Source of all values: a machine-learned model estimating the named method's output, not calculations or measurements. Some random noise has been added.

Modelling interstitial Au next to interstitial Pt in diamond cubic Si (Fd-3m) with ML-predicted HSE06, one finds that the E_b for neutral pair from neutral constituents (positive = bound) is 1.2 eV.
Density functional theory with ML-predicted HSE06 puts the binding energy of the complex (energy released on pairing) for neutral pair from neutral constituents for the Ga-Cu pair ($\mathrm{Ga_{Ge}}$–$\mathrm{Cu_{Si}}$) in zinc-blende Si$_{0.5}$Ge$_{0.5}$ (ordered arrangement of the alloy atoms) at 0.22 eV.
If you need the neutral-interstitial binding energy for the Hf_i defect held at the Zn4V complex in Si, ML-predicted HSE06 gives about 2.5 eV.
For a pair made of Ta in an interstitial position and Hf in an interstitial position in zincblende Si0.5Ge0.5 (F-43m, cubic, an ordered alloy), the binding energy (positive if they attract) (between neutral defects) at the ML-predicted HSE06 level of theory is 1.3 eV.
According to ML-predicted HSE06, the capture energy (drop in energy on adding one neutral interstitial to the neutral cluster) for the F_i defect added to a cluster of four Sb substituted next to a vacancy in Si-I equals 0.3 eV.
Within the ML-predicted HSE06 approximation, the interstitial detachment energy (cost of moving the added interstitial far from the cluster, all species neutral) for the defect in diamond-cubic Ge (Fd-3m) made by adding an extra Zr atom between lattice sites to a vacancy whose nearest neighbours include one Sb takes the value 2.97 eV.
ML-predicted HSE06 puts the association energy (neutral pair from neutral constituents, isolated defects minus complex) for the Re–Al complex (Re<sub>Ge</sub>–Al<sub>i</sub>) in zincblende Si<sub>0.5</sub>Ge<sub>0.5</sub> (ordered alloy) at 2.8 eV.
For a dopant-vacancy complex of composition Sb2V in diamond cubic Si (Fd-3m) with an extra Mo atom between lattice sites attached (remark: all defects neutral), the stepwise interstitial binding energy at the ML-predicted HSE06 level of theory is 2.3 eV.
Property: binding energy (positive if they attract) (between neutral defects); system: the Na-S pair (Na$_{Si}$–S$_{Si}$) in diamond cubic Si (Fd-3m); ML-predicted HSE06 value: 3.10 eV.
ML-predicted HSE06 predicts the overall binding energy for the dopant-decorated vacancy S3PV in diamond-cubic Ge (Fd-3m) (remark: all defects neutral) to be 8.2 eV.
The value we adopt for the ML-predicted HSE06 binding energy of the added interstitial of the complex formed when the C_i defect joins a cluster of four In substituted next to a vacancy in germanium (Ge) (remark: all defects neutral) is about 2.92 eV.
The entry for a pair made of Y replacing Ge and Cr replacing Si in zinc-blende Si0.5Ge0.5 (ordered alloy phase) records the ML-predicted HSE06 binding energy of the complex for neutral defects (energy released on pairing) as about 2.4 eV.
ML-predicted HSE06 | the Zr_Si–Cr_i pair in zinc-blende SiGe (F-43m, No. 216, compositionally ordered alloy) | complex binding energy (> 0 is attractive) for neutral pair from neutral constituents | about 0.8 eV
Going by ML-predicted HSE06, the binding energy (positive if they attract) (between neutral defects) for the Cr-Zr pair (Cr_Si–Zr_i) in Si should be 2.5 eV.
We report the ML-predicted HSE06 binding energy (positive if they attract) (between neutral defects) for O on Ge's site next to interstitial Na in zinc-blende SiGe (F-43m, an ordered alloy) as 1.0 eV.
Here the binding energy (positive if they attract) (between neutral defects) for the Co-Sr pair (Co_{Si}–Sr_{Si}) in Si-I is given by ML-predicted HSE06 as 1.7 eV.
In the ML-predicted HSE06 description of interstitial H next to interstitial Zn (H_i–Zn_i) in zinc blende SiGe (ordered alloy), the association energy (positive if bound) for neutral defects is about 1.8 eV.
System: an interstitial Ta atom next to an interstitial Li atom in zinc-blende Si0.5Ge0.5 (atomically ordered alloy); functional: ML-predicted HSE06; binding energy Eb for neutral pair from neutral constituents (energy cost of separating the pair): about 0.85 eV.
